Learned estimates of DFT results for materials that may not exist (not simulated directly).

Task: estimate the ML-DD-RSH-CAM result for a Co dopant on an As site (Co_As) in ZnGeAsP (Cc) (remark: further charges may be stable).
Answer: (-/0) charge transition level above the VBM 0.37 eV

Q: What does ML-r2SCAN with HSE06 band edges give for an O vacancy defect (Vac_O) in FeRaIO6 (P312) (remark: further charges may be stable)?
A: The (-/0) charge transition level above the VBM is 2.71 eV.

Q: What does ML-DD-RSH-CAM give for a Mo dopant on a vanadium site (Mo_V) in VLaO4 (Cmcm) (remark: further charges may be stable)?
A: The (-/0) charge transition level above the VBM is 6.09 eV.

Q: What does ML-r2SCAN+rVV10 with HSE06 band edges give for a Hg vacancy defect (Vac_Hg) in Ge2HgSnTe2Se2 (C2) (remark: further charges may be stable)?
A: The (-/0) charge transition level above the VBM is 0.01 eV.

Task: estimate the ML-DD-RSH-CAM result for a Si dopant on a N site (Si_N) in Al2ZnGeN4 (I-42m) (remark: further charges may be stable).
Answer: (-/0) charge transition level above the VBM 3.30 eV

Task: estimate the ML-r2SCAN+rVV10 with HSE06 band edges result for an Al dopant on a Hf site (Al_Hf) in Hf2TeS6 (C2/m) (remark: further charges may be stable).
Answer: (-/0) charge transition level above the VBM 0.10 eV

Q: What does ML-r2SCAN with HSE06 band edges give for a P vacancy defect (Vac_P) in ZnGeP2 (I-42d) (remark: further charges may be stable)?
A: The (-/0) charge transition level above the VBM is 0.84 eV.

Task: estimate the ML-DFT-HSE06 result for a Si dopant on an As site (Si_As) in Ga3CuAs2Te2 (P-4m2) (remark: further charges may be stable).
Answer: (-/0) charge transition level above the VBM 0.04 eV